tetragonal potassium magnesium fluoride K$_3$Mg$_2$F$_7$ (space group I4/mmm), T = 300 K; ML-r2SCAN+U; coherence contribution to lattice thermal conductivity in percent: 12.4
tetragonal ordered Mg$_{0.5}$Cd$_{0.5}$NiSe$_2$ (space group I$\bar{4}$2m), T = 300 K; ML-r2SCAN+rVV10; coherence contribution to lattice thermal conductivity in percent: 2.0
trigonal SrMnGeSe$_6$ (space group P312), T = 300 K; ML-DFT-r2SCAN; coherence contribution to lattice thermal conductivity in percent: 7.6
rhombohedral Y$_6$TeO$_{12}$ (space group R$\bar{3}$), T = 300 K; ML-DFT-r2SCAN; coherence contribution to lattice thermal conductivity in percent: 6.8
orthorhombic NaGe$_3$P$_3$ (space group Pmc2$_1$), T = 300 K; ML-DFT-r2SCAN; coherence contribution to lattice thermal conductivity in percent: 3.1
NiSi2O5 (space group C2/c), at 300 K; ML-DFT-r2SCAN; coherence contribution to lattice thermal conductivity in percent: 7.3
rhombohedral niobium ruthenium germanide Nb$_2$Ru$_3$Ge$_2$ (space group R3m), T = 300 K; ML-r2SCAN+rVV10; coherence contribution to lattice thermal conductivity in percent: 1.3
monoclinic strontium bromide Sr$_2$Br$_5$ (space group P2$_1$/m), T = 300 K; ML-r2SCAN+rVV10; coherence contribution to lattice thermal conductivity in percent: 23.0
orthorhombic beryllium palladium bromide Be$_2$PdBr$_6$ (space group Pmna), T = 300 K; ML-r2SCAN+rVV10; coherence contribution to lattice thermal conductivity in percent: 8.2
ScYSe3 (space group Cmcm), at 300 K; ML-r2SCAN+rVV10; coherence contribution to lattice thermal conductivity in percent: 9.1
CoC2O5 (space group Cmcm), at 300 K; ML-r2SCAN+U; coherence contribution to lattice thermal conductivity in percent: 6.6
orthorhombic Rb-K-Ga-Bi compound Rb$_2$KGaBi$_2$ (space group Ibam), T = 300 K; ML-r2SCAN+rVV10; coherence contribution to lattice thermal conductivity in percent: 10.2
tetragonal lanthanum tin oxide La$_2$SnO$_5$ (space group I4$_1$/amd), T = 300 K; ML-DFT-r2SCAN; coherence contribution to lattice thermal conductivity in percent: 9.6
MgNiCuO3 (space group C2/m), at 300 K; ML-DFT-r2SCAN; coherence contribution to lattice thermal conductivity in percent: 2.3
monoclinic Ba$_3$La$_6$Er$_2$Hg$_3$S$_{19}$ (space group C2/m), T = 300 K; ML-DFT-r2SCAN; coherence contribution to lattice thermal conductivity in percent: 22.5
tetragonal barium yttrium zinc sulfide BaY$_2$ZnS$_5$ (space group I4/mcm), T = 300 K; ML-DFT-r2SCAN; coherence contribution to lattice thermal conductivity in percent: 20.0
Sc4CO4 (space group Cmc21), at 300 K; ML-DFT-r2SCAN; coherence contribution to lattice thermal conductivity in percent: 4.2
monoclinic NaLa(CN$_2$)$_2$ (space group P2$_1$/m), T = 300 K; ML-DFT-r2SCAN; coherence contribution to lattice thermal conductivity in percent: 10.9
orthorhombic ordered Ca$_{0.5}$Sr$_{1.5}$Sn (space group Pmc2$_1$), T = 300 K; ML-DFT-r2SCAN; coherence contribution to lattice thermal conductivity in percent: 12.5
orthorhombic strontium yttrium aluminum sulfide Sr$_2$YAlS$_5$ (space group Cmc2$_1$), T = 300 K; ML-r2SCAN+rVV10; coherence contribution to lattice thermal conductivity in percent: 6.8
monoclinic cesium beryllium oxide Cs$_2$BeO$_2$ (space group P2$_1$/c), T = 300 K; ML-DFT-r2SCAN; coherence contribution to lattice thermal conductivity in percent: 41.3
cubic barium gold phosphide Ba$_2$AuP (space group Fm$\bar{3}$m), T = 300 K; ML-r2SCAN+rVV10; coherence contribution to lattice thermal conductivity in percent: 8.0
CaZn2CuPtO5 (space group C2/m), at 300 K; ML-DFT-r2SCAN; coherence contribution to lattice thermal conductivity in percent: 3.6
orthorhombic SrSi$_2$O$_5$ (space group Pnma), T = 300 K; ML-DFT-r2SCAN; coherence contribution to lattice thermal conductivity in percent: 12.0